Machine-learning estimates, not calculations

formula & system & theory & result \\
\hline
monoclinic HfO2 & nearest-neighbor pair of Li replacing a Hf atom and a C atom occupying an O site & ML-HSE06 & binding energy (attraction positive) for C_O(+1) + Li_Hf(-3) → C_O–Li_Hf(-2) 1.74 eV \\
Si-I & Cu_i-Mn_i pair & ML-predicted HSE06 & binding energy (positive if they attract) (Cu_i(0) + Mn_i(0) → Cu_i–Mn_i(0)) 0.87 eV \\
4H-SiC & interstitial Mn atoms in charge state +1 & estimated r2SCAN & long-range migration barrier 3.29 eV \\